Predictions of a model fitted to DFT (not simulated directly).

Calculations on v_Ge in GeSi₁₅ in P1̄, No. 2 with ML-r²SCAN (remark: further charges may be stable) yield a (+/0) level relative to the valence band maximum of 0.13 eV. With ML-HSE06, we obtain for Sr_Ca in Ga₆Ca₅O₁₄ in Cmc2₁, No. 36 (remark: further charges may be stable) a (+/0) level relative to the valence band maximum of 0.85 eV. With ML-HSE06, we obtain for Al_Mg in Cd₃MgO₄ in P4̄3m, No. 215 (remark: further charges may be stable) a (+/0) level relative to the valence band maximum of 1.83 eV. Calculations on a vanadium atom occupying an yttrium lattice site in Y₂O₃ in Ia3̄, No. 206 with ML-HSE06 (remark: further charges may be stable) yield a (+/0) level relative to the valence band maximum of 2.64 eV. Calculations on Tm_Cd in Ruddlesden-Popper CdRb₂Cl₄ with ML-DD-RSH-CAM (remark: further charges may be stable; 4f levels left out) yield a (+/0) level relative to the valence band maximum of 5.88 eV. With ML-DD-RSH-CAM, we obtain for F_Te in Cs₂Te₃ in Cmc2₁, No. 36 (remark: further charges may be stable) a (+/0) level relative to the valence band maximum of 0.65 eV. With ML-r²SCAN+rVV10 with HSE06 band edges, we obtain for Cdᵢ in CdAgNaSe₂ in P2/m, No. 10 (remark: further charges may be stable) a (+/0) level relative to the valence band maximum of 1.08 eV. With ML-DD-RSH-CAM, we obtain for In_Sn in SnGeS₂ in P3, No. 143 (remark: further charges may be stable) a (+/0) level relative to the valence band maximum of 0.47 eV. Calculations on O vacancy in YPtSbO6 in P312 with ML-HSE06 (remark: further charges may be stable) yield a (+/0) level relative to the valence band maximum of 1.31 eV. With ML-HSE06, we obtain for S on P's site in BaP8 in P-1 (remark: further charges may be stable) a (+/0) level relative to the valence band maximum of 0.82 eV. With ML-HSE06, we obtain for Al_Mg in MgSiN₂ in Pna2₁, No. 33 (remark: further charges may be stable) a (+/0) level relative to the valence band maximum of 5.12 eV. Calculations on C_O in CdMg₅O₆ in C2/m, No. 12 with ML-HSE06 (remark: further charges may be stable) yield a (+/0) level relative to the valence band maximum of 1.99 eV. With ML-HSE06, we obtain for Ga_Ti in TiGe₂O₆ in C2/c, No. 15 (remark: further charges may be stable) a (+/0) level relative to the valence band maximum of 0.98 eV. Calculations on Sb_Si in Zn₂Si₂As₃P in C2, No. 5 with ML-r²SCAN with HSE06 band edges (remark: further charges may be stable) yield a (+/0) level relative to the valence band maximum of 1.35 eV. Calculations on Sr_Ba in Hf₂BaO₅ in C2/m, No. 12 with ML-HSE06 (remark: further charges may be stable) yield a (+/0) level relative to the valence band maximum of 0.76 eV. With ML-HSE06, we obtain for Teᵢ in ZnSrTe₂ in I4̄, No. 82 (remark: further charges may be stable) a (+/0) level relative to the valence band maximum of 0.32 eV.